Surrogate-model predictions

According to ML-predicted r2SCAN+rVV10, the CaZn2P2(0001)/SiO2(110) [I-42d] interface has an interface separation energy of 1.11 J m-2. According to ML-predicted r2SCAN+rVV10, the Ag(100)/MnPt(001) interface has an interface separation energy of 3.28 J m-2. At the ML-predicted r2SCAN+rVV10 level, the TiTe2(0001)/V6C5(0001) interface shows an interface separation energy of 0.87 J m-2. At the ML-predicted r2SCAN+rVV10 level, a Ni(001)/layered boron nitride-type BN(0001) stack (remark: this method failed its lab check) shows a work of interfacial separation per unit area of 0.54 J m-2.